Rough figures, taken from calculations and perturbed at random.

Checked the approximate hybrid DFT (HSE06) pairing energy (Fermi level at the host's own trapped hole's level, positive means attraction) for H at an interstitial site next to Fe replacing Ga (H_i–Fe_Ga) in beta-Ga2O3 and got about -0.40 eV.
Property: E(impurity at interface) − E(impurity in bulk Si); system: N in place of Ge or Si at the interface of Ge on Si(110) (1.59×10¹⁴ per cm²) (remark: another sort of site lies lower); approximate hybrid DFT (HSE06) value: about -0.26 eV.
For ML PdS2/ZrTe2, the work per unit area to rigidly separate the interface expected from approximate r²SCAN+rVV10 is about 0.3 J m-2.
The approximate DFT (r2SCAN) prediction for the migration barrier in the (0 0 1) plane of migration of the Mn interstitial in rhombohedral LiTaO3 (R3c, 3+ charge state, unpaired electrons: 4) is about 1.70 eV.
System: an Ir2Si contact to Si(001), with Te segregation (remark: this method failed its lab check); functional: approximate r²SCAN with HSE06 band edges; Schottky barrier height for electrons: about 0.67 eV.
We consider a missing La atom (VLa) in hexagonal La2O3 (remark: the host may rearrange around v_La(-1)), for which the approximate hybrid DFT (HSE06) metastable (−/2−) defect level below the bottom of the conduction band is about 2.97 eV.
Approximate DFT (r2SCAN) predicts the Eb(sol–vac) (attraction positive) for migration of the Mo_Al–v_Al pair in fcc Al (Fm-3m) to be about 0.08 eV.
System: B in place of Ge or Si at the interface of Si0.5Ge0.5 on Si(110) (1.19×10¹⁴ per cm²) (remark: the alloy is an ordered stand-in); functional: approximate hybrid DFT (HSE06); energy to move the dopant from the silicon interior to the Si0.5Ge0.5 interior: about -0.33 eV.
The value we adopt for the approximate hybrid DFT (HSE06) (+/0) defect level below the bottom of the conduction band of Y replacing Hf next to W replacing Hf (YHf–WHf) in ordered Hf0.5Zr0.5O2 (Pc, ordered arrangement of the alloy atoms) is about 2.2 eV.
For reference, the approximate DFT (r2SCAN) upper-bound migration barrier for 2D percolation within the (0 0 1) plane for C migration by the interstitial mechanism in Al2O3 (C2/m, θ-phase, charge -2) is about 3.50 eV.
Question: For the WSeTe/PdS2 vdW heterojunction (remark: this method failed a lab check: barrier for holes), what is the valence band offset ΔEv (positive if lower in WSeTe) in approximate r²SCAN+rVV10 with HSE06 band edges? Answer: -1.2 eV.
Modelling tellurium replacing germanium or silicon at the interface between the Ge layer and the Si0.25Ge0.75(001) substrate (0.79×10¹⁴/cm²) (remark: the alloy is an ordered stand-in) with approximate DFT (r2SCAN), one finds that the energy to transfer the dopant from the Si0.25Ge0.75 interior to the interface is 0.06 eV.
Modelling a Σ9(221) grain boundary in Cu with C at interstitial sites 2 and 3 and substitutional C at the loose site with approximate DFT (r2SCAN), one finds that the per-defect segregation energy is about -1.57 eV.
What does approximate DFT (r2SCAN) give for the pairing energy ((N_O–v_O)• from N_O′ + v_O••, positive means attraction) of a missing O atom next to N replacing O (VO–NO) in monoclinic Ga2O3? 1.26 eV.
In this work, the E(impurity at interface) − E(impurity in bulk Si) for Cl as an interstitial at the interface of Ge on Si(111) (1.95×10¹⁴ per cm²) (remark: another sort of site lies lower) at the approximate hybrid DFT (HSE06) level is -0.23 eV.
The short answer is that the approximate hybrid DFT (HSE06) energy at the Ge site in bulk Si0.75Ge0.25 relative to the main interface site for S_Ge or S_Si at the interface between Si and the Si0.75Ge0.25(001) substrate (1.66×10¹⁴/cm²) (remark: the alloy is an ordered stand-in) is -0.06 eV.
The table lists the approximate r²SCAN+rVV10 with HSE06 band edges Schottky barrier height for electrons for TiAl(101)/Pb-terminated PbTiO3(100) (tetragonal perovskite structure) as about 0.97 eV.
Applied to a Σ13(134) grain boundary in W with H in hole 2, approximate r²SCAN (Ansatz, on a learned potential's structure, coarse mesh) gives the per-defect segregation energy as about -0.81 eV.
